However they are worded, all statements below give machine-learned estimates of the named method's results, not calculations or measurements. Some random noise has been added.

Going by ML-predicted r2SCAN, the segregation energy (negative when the best interface site is more stable than a site inside the semiconductor) for C on the Si sublattice at the interface of Si(001) with an overlayer of Ni3Sn4 (relaxed from COD 2106093) (remark: an idealized interface) should be about -0.8 eV.
The value we adopt for the ML-predicted HSE06 defect-pair binding energy (all species neutral, positive for attraction) of Ni at a site normally held by Te and one H atom in place of a host Mo atom on neighbouring sites in monolayer MoTe2 is 2.5 eV.
Evaluating the pair binding energy (neutral charge states, negative if unbound) for the first-neighbour pair formed by substitutional Fe on the Ge site and interstitial C in SiGe, ordered as zinc blende (the real alloy is random) with ML-predicted HSE06 gives about 1.9 eV.
Checked the ML-predicted r2SCAN interfacial work of separation (both surfaces relaxed, impurity retained by the one that binds it more strongly) for RuAl(110)/VC(110) (rock salt structure) with 11.0 Ti atoms per square nanometre between film and substrate (remark: not checked against measurements) and got 4.3 J/m².
Method: ML-predicted HSE06; property: defect-pair binding energy (all species neutral, positive for attraction); structure: a pair of adjacent defects in In2O3 comprising Sn on the In sublattice and the Ti interstitial; value: -0.30 eV.
Our ML-predicted HSE06 estimate of the interstitial detachment energy (cost of moving the added interstitial far from the cluster, all species neutral) for the complex formed when C at an interstitial site joins the vacancy-dopant cluster BV in Si is 5.7 eV.
The ML-predicted r2SCAN+rVV10 result for the relaxed interfacial work of separation of a layer of Mo(110) on a substrate of Y2O3(110) (bixbyite structure) with B at a coverage of 1/2 ML sandwiched between them (remark: this method failed a lab check: a work of adhesion's change between two substrates) is 2.62 J/m2.
Going by ML-predicted r2SCAN, the segregation energy per dopant atom for P on a host lattice site at the LaZn5/Ge(001) interface (remark: an idealized interface) should be -1.3 eV.
For reference, the ML-predicted r2SCAN+rVV10 interfacial work of separation (both surfaces relaxed, impurity retained by the one that binds it more strongly) for the Bi(0001)/MnP-type PtSi(111) junction incorporating O at 1.14 monolayer coverage (remark: this method has passed no lab check, and failed one on pairs that react) is about 0.47 J/m2.
